Compound; Space group; Method; Shear elastic modulus [GPa]
Rb3UF8; I4/mmm; ML-r2SCAN+U; 12
In8Ga7Ag16RhO32; Ibca; ML-r2SCAN; 36